C25H32F6NO2NbRu in P1 was studied in ML-hybrid DFT (HSE06), where its predicted E_g (direct) equals 3.88 eV.
Within ML-hybrid DFT (HSE06), monoclinic ZnSr₂SbP in P2₁/m is found to have a predicted E_g (direct) of 1.30 eV.
Within ML-GW (G₀W₀@r2SCAN), orthorhombic Al₂MgRb₂Te₇ in Pbca is found to have a predicted E_g (direct) of 2.50 eV.
Within ML-hybrid DFT (HSE06), tetragonal Ga₂SbTe₄ in P4/nnc is found to have a predicted E_g (direct) of 1.61 eV.
Within ML-r2SCAN+rVV10, triclinic C₄H₇ON in P1̄ is found to have a predicted E_g (direct) of 5.24 eV.
Within ML-DFT (r2SCAN), monoclinic ZnCoAsS₄ in P2₁ is found to have a predicted E_g (direct) of 1.05 eV.
Within ML-r2SCAN+U, triclinic SmMnSe₂O₆Br in P1̄ (remark: 4f levels left out) is found to have a predicted E_g (direct) of 3.66 eV.
monoclinic C₂₀H₂₈Na₂O₂₆Zn in C2/m was studied in ML-r2SCAN+rVV10, where its predicted E_g (direct) equals 2.68 eV.
Gd(NO3)(OH)2 in P21 was studied in ML-hybrid DFT (HSE06), where its predicted E_g (direct) equals 5.64 eV.
Within ML-hybrid DFT (HSE06), tetragonal Mg₂Rb₃ICl₆ in I4/mmm is found to have a predicted E_g (direct) of 4.96 eV.
Within ML-hybrid DFT (HSE06), Ni4Ti3O10 in P-1 is found to have a predicted E_g (direct) of 3.73 eV.
trigonal CdMg₂Cs₃F₉ in P3̄m1 was studied in ML-DFT (r2SCAN), where its predicted E_g (direct) equals 6.29 eV.
Within ML-r2SCAN+U, tetragonal B₃CrO₆ in I4̄m2 is found to have a predicted E_g (direct) of 2.70 eV.
monoclinic AgMoO₆Ta in P2₁/c was studied in ML-DFT (r2SCAN), where its predicted E_g (direct) equals 2.10 eV.
Within ML-r2SCAN+rVV10, rhombohedral PaKCl₆ in R3̄ is found to have a predicted E_g (direct) of 2.88 eV.
Within ML-hybrid DFT (HSE06), orthorhombic BaCsI₃ in Cmcm is found to have a predicted E_g (direct) of 4.63 eV.
rhombohedral ZrZnN₂ in R3̄m was studied in ML-GW (G₀W₀@r2SCAN), where its predicted E_g (direct) equals 3.34 eV.
Within ML-HSEsol, triclinic V₄Cr₃MnO₁₆ in P1 is found to have a predicted E_g (direct) of 1.99 eV.
Within ML-hybrid DFT (HSE06), tetragonal Cu₃LaBa₂O₆ in P4/mmm is found to have a predicted E_g (direct) of 2.68 eV.
Within ML-hybrid DFT (HSE06), AlO(OH) in I4/m is found to have a predicted E_g (direct) of 7.33 eV.
Within ML-hybrid DFT (HSE06), orthorhombic AgLaBaTeSe₂ in Cmcm is found to have a predicted E_g (direct) of 2.12 eV.
NbTmO4 in Pbcm was studied in ML-r2SCAN+rVV10 (remark: 4f levels left out), where its predicted E_g (direct) equals 3.82 eV.
rhombohedral Zr₆ZnBa₃Cl₁₈ in R3̄c was studied in ML-hybrid DFT (HSE06), where its predicted E_g (direct) equals 1.75 eV.
orthorhombic AgZn₂LiTe₂Br₂ in P2₁2₁2₁ was studied in ML-hybrid DFT (HSE06), where its predicted E_g (direct) equals 2.65 eV.